rhombohedral SrGe(SeO4)2 [R-3] | ML-r2SCAN+U | effective mass of a hole (m*h): 3.5 m0
orthorhombic KNb3O8 [Ibam] | ML-r2SCAN meta-GGA | effective mass of a hole (m*h): 3.5 m0
tetragonal Ce4PuS10 [I4/mmm] | ML-r2SCAN meta-GGA | effective mass of a hole (m*h): 0.97 m0
orthorhombic Mg3PbO4 [Pmn2_1] | ML-r2SCAN meta-GGA | effective mass of a hole (m*h): 1.46 m0
monoclinic Cs6Tm2HfP2S12 [P2_1] | ML-r2SCAN+rVV10 | effective mass of a hole (m*h): 4.6 m0
monoclinic GaSbS3 [C2/m] | ML-r2SCAN+rVV10 | effective mass of a hole (m*h): 1.00 m0
monoclinic CuCoTeO6 [Pc] | ML-r2SCAN+U | effective mass of a hole (m*h): 3.7 m0
monoclinic RbCoRhS3 [P2_1/m] | ML-r2SCAN+rVV10 | effective mass of a hole (m*h): 4.7 m0
tetragonal Y3Mg7Cr4FeO20 [P4_2/mmc] | ML-r2SCAN meta-GGA | effective mass of a hole (m*h): 8.9 m0
cubic Ba2AuBi [Fm-3m] | ML-r2SCAN+rVV10 | effective mass of a hole (m*h): 0.246 m0
monoclinic PuSnS4 [C2/m] | ML-r2SCAN+rVV10 | effective mass of a hole (m*h): 1.34 m0
orthorhombic Rb2CoAuO4 [Amm2] | ML-r2SCAN+U | effective mass of a hole (m*h): 6.3 m0
cubic Ra2MnFe6O12 [Fm-3m] | ML-r2SCAN+U | effective mass of a hole (m*h): 2.12 m0
rhombohedral Gd3Al3Cr2O12 [R-3] | ML-r2SCAN+U | effective mass of a hole (m*h): 6.2 m0
C6H6LiFN4O4 [P-1] | ML-r2SCAN+rVV10 | effective mass of a hole (m*h): 11.8 m0
orthorhombic NaSr2Cd2Sb3 [Pnma] | ML-r2SCAN+rVV10 | effective mass of a hole (m*h): 0.35 m0
BaAsS3 [P21/c] | ML-r2SCAN+rVV10 | effective mass of a hole (m*h): 2.34 m0
triclinic ScCl3 [P-1] | ML-r2SCAN+U+rVV10 | effective mass of a hole (m*h): 2.51 m0
tetragonal BaMo2(SeO3)4 [I4] | ML-r2SCAN+U | effective mass of a hole (m*h): 9.3 m0
triclinic Np3H6C12IO2 [P-1] | ML-r2SCAN+rVV10 | effective mass of a hole (m*h): 16.7 m0
Ba2BiInO6 [C2/m] | ML-r2SCAN meta-GGA | effective mass of a hole (m*h): 1.48 m0
tetragonal Cs3K8SbTe4 [P-4n2] | ML-r2SCAN+rVV10 | effective mass of a hole (m*h): 4.7 m0
In3Ag6Cl10F5 [Cmcm] | ML-r2SCAN meta-GGA | effective mass of a hole (m*h): 3.09 m0
monoclinic Ba5Er8Zn4O21 [C2/c] | ML-r2SCAN meta-GGA | effective mass of a hole (m*h): 2.22 m0
monoclinic B10H11Cl5N2Re [P2_1/m] | ML-r2SCAN+rVV10 | effective mass of a hole (m*h): 12.8 m0
monoclinic Na2Mn3Ag4Te3O18 [P2_1] | ML-r2SCAN+rVV10 | effective mass of a hole (m*h): 5.0 m0
triclinic C14H18F2N6O6 [P-1] | ML-r2SCAN+rVV10 | effective mass of a hole (m*h): 11.6 m0
monoclinic Ni3(TeO3)2Br2 [C2/m] | ML-r2SCAN+rVV10 | effective mass of a hole (m*h): 2.75 m0
triclinic C11H16Br2N2O2Zn [P-1] | ML-r2SCAN+rVV10 | effective mass of a hole (m*h): 6.9 m0
Lu17MnAl6O36 [P1] | ML-r2SCAN meta-GGA | effective mass of a hole (m*h): 19.0 m0
orthorhombic Cs2KScSb2 [Ibam] | ML-r2SCAN+rVV10 | effective mass of a hole (m*h): 1.00 m0
TaWO4 [Cmmm] | ML-r2SCAN+U | effective mass of a hole (m*h): 1.66 m0